# Properties predicted by machine learning for possibly hypothetical materials

ML-r2SCAN+U gives As4 Mn1 O7 (P1) a predicted band gap of 3.15 eV.

ML-r2SCAN+rVV10 gives Ba2TaSbP2 (Cc) a predicted band gap of 0.48 eV.